Values estimated by a neural network for known or invented materials:

According to ML-r²SCAN+rVV10, a hexagonal V2GaC(10-10)/cubic ZnTe(110) stack has an interface dipole barrier of 0.09 eV.

At the ML-r²SCAN+rVV10 level, an orthorhombic Co2Si(001)/cubic LaP(100) stack shows an interface dipole barrier of 1.30 eV.

At the ML-r²SCAN+rVV10 level, a cubic Bi12GeO20(100)/cubic Na2Te(110) stack shows an interface dipole barrier of -0.02 eV.

At the ML-r²SCAN+rVV10 level, P4/mmm MnGa(101) on C2/c Y2MoO6(100) shows an interface dipole barrier of 0.28 eV.

According to ML-r²SCAN+rVV10, a cubic Nb(110)/cubic MgAl2O4(100) stack, coincidence cell 2 has an interface dipole barrier of -0.33 eV.

At the ML-r²SCAN+rVV10 level, a tetragonal Na3PaF8(110)/cubic ZnS(110) stack shows an interface dipole barrier of -1.85 eV.

According to ML-r²SCAN+rVV10, a cubic Gd3Ga5O12(110)/orthorhombic BaAu2P4(001) stack has an interface dipole barrier of -1.21 eV.

At the ML-r²SCAN+rVV10 level, Pnma Rb2ZnCl4(001) on P-3m1 BaMg2Sb2(0001) shows an interface dipole barrier of -1.30 eV.